Formula  Method  Remark  W_sep [J m-2]
Na (110) coating on rhombohedral trifluoride-structured AlF3 (10−10)  ML-r²SCAN+rVV10  this method failed a lab check  0.53